crystal & functional & remark & formation energy [eV atom⁻¹] \\
\hline
Ta16.3Si13.3La1.2O69.2 glass & ML-DFT (r2SCAN) & a learned potential made the glass & -2.97 \\